Machine-learning estimates, not calculations

Crystal  Functional  Remark  Interface separation energy [J/m²]
palmierite-type Sr₃V₂O₈(01-12)/hexagonal GaS(0001) stack  ML-r²SCAN+rVV10  -  0.26
CsCl-type HoHg(110)/orthorhombic CsS(011) stack  ML-r²SCAN+rVV10  this method failed a lab check: work of separation  1.17
trigonal La₂O₃(0001)/monoclinic Ga₂Se₃(010) stack  ML-r²SCAN+rVV10  -  0.75
P42/n Zr3Ge(100) on Cmcm Sr3Sn2O7(100)  ML-r²SCAN+rVV10  this method failed a lab check: work of separation  2.01
Pm-3m CoAl(110) on I4/m Zr5Te4(110)  ML-r²SCAN+rVV10  -  1.65
cubic Co₂MnSi(110)/orthorhombic InS(101) stack  ML-r²SCAN+rVV10  this method failed a lab check: work of separation  1.56
monoclinic ZrS₃(001)/pyrite-type PtAs₂(110) stack  ML-r²SCAN+rVV10  -  0.44
Pm-3m Ti3AlN(100) on Pnma CaSnO3(010)  ML-r²SCAN+rVV10  this method failed a lab check: work of separation  3.44
α2-Ti₃Al(0001)/hexagonal NiSb(0001) stack  ML-r²SCAN+rVV10  -  4.09
cubic MgS(100)/cubic Cs₂TeBr₆(100) stack  ML-r²SCAN+rVV10  -  0.15
cubic NaCl(110)/perovskite CaSnO₃(001) stack  ML-r²SCAN+rVV10  -  0.98
tetragonal TiAl₃(001)/rhombohedral RbLuS₂(0001) stack  ML-r²SCAN+rVV10  this method failed a lab check: work of separation  0.35